Learned estimates of DFT results (not calculations)

Co4Tb2Ca2O11 [P4mm] by ML-r2SCAN+U -> bulk modulus 165 GPa